ML-DFT-r2SCAN predicts that Y4Ta3Si8Ag2Ir3 (R3m) has a width of the hyperbolic region of 0.000 eV. ML-r²SCAN+rVV10 predicts that Ag5ITe4 (C2/m) has a width of the hyperbolic region of 0.001 eV. ML-DFT-r2SCAN gives HfPt5 (C2/m) a width of the hyperbolic region of 0.000 eV. ML-DFT-r2SCAN gives Nb5In2Pd4Ru (C2/m) a width of the hyperbolic region of 0.000 eV.